Estimates from a network trained on simulations for known or invented materials (not simulated directly)

Calculations on Ca15Ti6Zn5In9 in C2/m with ML-DFT (r2SCAN) yield a plasma frequency of 1.30 eV.

With ML-r2SCAN+rVV10 with HSE06 band edges, we obtain for the cubic YZn(111)/tetragonal ZnGeAs$_2$(110) interface (remark: this method failed a lab check) an electron injection barrier of 0.50 eV.

With ML-r2SCAN with HSE06 band edges, we obtain for interstitial O in Al2SiO5 in P-1 (remark: further charges may be stable) a (+1/0) donor level above the valence band of 1.26 eV.

With ML-DFT (r2SCAN), we obtain for MoRe$_4$Ge$_4$ in #87 a shear modulus of 97 GPa.

Calculations on F$_6$AlGe$_2$ in #55 with ML-DFT (r2SCAN) yield a bulk modulus B$_0$ of 19.9 GPa.

With ML-hybrid DFT (HSE06), we obtain for PbBe2(PO4)2 in P21/c a high-frequency dielectric constant of 2.95.

Calculations on the Zn$_{0.0625}$Mg$_{0.9375}$S$_{0.5625}$Se$_{0.4375}$–InP heterointerface on a (110) InP substrate with ML-HSE06+SOC (remark: this method failed a lab check) yield a band offset VBM(Zn$_{0.0625}$Mg$_{0.9375}$S$_{0.5625}$Se$_{0.4375}$) − VBM(InP) of -1.46 eV.

With ML-DFT (PBEsol), we obtain for the (11$\bar{2}$1) face of Ti$_4$In$_2$GaC$_2$ in #194 a work function φ of 3.84 eV.

With ML-DFT (r2SCAN), we obtain for the (110) face of PdPt$_2$B$_2$ in #9 a surface energy σ of 1.50 J/m^2.

Calculations on Ru$_3$Re/HfO$_2$ with ML-DFT (r2SCAN) (remark: a learned potential made the glass) yield a rigid work of separation of 2.07 J/m^2.

Calculations on amorphous SiO$_2$/HfO$_2$ with a mixed-oxide dipole layer (50% Nd, 50% W, 10.9×10¹⁴ cations/cm²) with ML-DFT (r2SCAN) (remark: a learned potential made the glass; this method failed a lab check; the HfO2 is largely crystalline) yield a threshold voltage shift of -0.352 V.

With ML-hybrid DFT (HSE06), we obtain for TiWB2As4O13 in P21 a static k value of 7.0.

Calculations on amorphous Al59As41 oxynitride with 12% N with ML-DFT (r2SCAN) (remark: a learned potential made the glass) yield a formation energy E$_f$ of -2.45 eV/atom.

Calculations on Ge$_{0.33}$As$_{0.2}$Te$_{0.21}$Se$_{0.26}$ glass with ML-r2SCAN+rVV10 (remark: a learned potential made the glass) yield an elastic modulus of 24.8 GPa.

With ML-r2SCAN+rVV10, we obtain for TiNbV2O9I in P4/n a hole mass of 2.04 m₀.

With ML-r2SCAN+rVV10 with HSE06 band edges, we obtain for the cubic LaS(100)/tetragonal PrOBr(001) interface (remark: this method failed a lab check; 4f levels left out) an electron injection barrier of 0.39 eV.

With ML-DFT (r2SCAN), we obtain for Nd$_2$PmNb$_3$O$_{12}$ in #70 a formation energy of -3.36 eV/atom.

Calculations on a Co-on-Ti substitution in Ca$_2$Ti$_3$O$_8$ in #12 with ML-r2SCAN with HSE06 band edges (remark: further charges may be stable) yield a (+1/0) donor level above the valence band of 1.07 eV.

With ML-DFT (r2SCAN), we obtain for Ca$_8$FeNi$_2$ in #8 a plasma frequency of 1.76 eV.

With ML-r2SCAN+rVV10, we obtain for the (11$\bar{2}$0) face of SrMg$_5$ in #191 a surface energy σ of 0.80 J/m^2.

Calculations on In$_5$BiSe in #11 with ML-r2SCAN+rVV10 yield a plasma frequency of 4.15 eV.

Calculations on TiIr$_6$Sn$_2$ in #12 with ML-DFT (r2SCAN) yield a plasma frequency of 2.93 eV.

With ML-r2SCAN with HSE06 band edges, we obtain for a Ca-on-Cs substitution in cesium bifluoride in #140 (under the most favorable growth conditions for the defect) (remark: further charges may be stable) a defect formation energy at mid-gap of 0.92 eV.

With ML-DFT (r2SCAN), we obtain for FrH$_2$AsO$_4$ in #43 a conduction-band effective mass of 0.46 m₀.